Task: estimate the ML-r²SCAN result for tetragonal CZr in P4/nmm.
Answer: plasma energy 3.6 eV

Q: What does ML-r²SCAN give for hexagonal PdRh3Sr4 in P6422?
A: The plasma energy is 2.5 eV.

Task: estimate the ML-r²SCAN result for orthorhombic Ir6Ni2Cu4La15 in Cmce.
Answer: plasma energy 1.9 eV

Q: What does ML-r²SCAN give for orthorhombic Au7Pt15Al10Y3 in Pmmm?
A: The plasma energy is 3.7 eV.

Task: estimate the ML-r²SCAN result for orthorhombic ZnPtYLa in Amm2.
Answer: Drude plasma frequency calculated with r2SCAN 3.4 eV

Task: estimate the ML-r²SCAN result for hexagonal PdIrAg8Ga2In12 in P-6m2.
Answer: plasma energy 5.3 eV

Q: What does ML-r²SCAN give for triclinic Ga6Au3Pt2 in P1?
A: The plasma energy is 4.5 eV.

Q: What does ML-r²SCAN give for orthorhombic GaSc5Zn6 in Cmmm?
A: The plasma energy is 3.6 eV.

Q: What does ML-r²SCAN give for trigonal Ta4Sc3HfGe4C4Se2 in P3m1?
A: The plasma energy is 3.7 eV.

Q: What does ML-r²SCAN give for TiAl9In2 in P422?
A: The plasma energy is 5.1 eV.

Task: estimate the ML-r²SCAN result for cubic CoFeCrGe in F-43m.
Answer: plasma energy 2.5 eV

Task: estimate the ML-r²SCAN result for tetragonal Ga2CuTi in P4/mmm.
Answer: plasma energy 4.9 eV